Approximate values: calculated results with some random noise added.

For the band offset VBM(first layer) − VBM(second layer) of the interface of Al0.0625In0.9375P with InP0.0625As0.9375 on InP(001), approximate HSE06+SOC yields about -0.62 eV.
The binding energy of the complex (neutral pair from neutral constituents, > 0 is attractive) obtained with approximate HSE for a La atom occupying a Hf lattice site neighboring an Y atom occupying a Hf lattice site in monoclinic hafnium oxide (remark: the host may rearrange around La_Hf–Y_Hf(0)) is about 0.96 eV.
Method: approximate HSE; property: binding energy of the complex (neutral pair from neutral constituents, > 0 is attractive); structure: a Ga atom occupying an Al lattice site neighboring a Ga atom occupying an Al lattice site in theta-alumina; value: about -0.37 eV.
The table lists the approximate r²SCAN energy of the lowest-lying structure found with net charge +1 and pair distance 5.08 Å, referenced to the closest pair for a Ga atom occupying an In lattice site neighboring a Si atom occupying an In lattice site in cubic indium oxide as 0.2 eV.
With approximate r²SCAN, the energy of segregation to the interface from within GaAs for S in place of As or P at the interface of In0.5Ga0.5P on GaAs(001) (1.56×10¹⁴ per cm²) is about -0.29 eV.
As for the interface of BiInO3 with LaLu0.5Sc0.5O3 on BiInO3(001) (remark: this method failed a lab check: barrier for electrons), the band offset CBM(second layer) − CBM(first layer) with approximate dielectric-dependent hybrid+SOC comes out at about 2.52 eV.
This section concerns a Ge atom occupying a Ga lattice site neighboring a F interstitial defect in gallium nitride (GaN), whose metastable (+2/+1) double donor level above the valence band in approximate HSE is -0.1 eV.
